Estimated by a model fitted to DFT

Task: estimate the ML-estimated HSE06 result for Ca on Ge's site next to interstitial Cr in rutile GeO2.
Answer: complex binding energy with E_F at the conduction band's bottom 1 eV

Q: What does ML-HSE06 give for a single Sr atom replacing B next to H at an interstitial site in h-BN?
A: The pair binding energy at total charge 0 is 3.75 eV.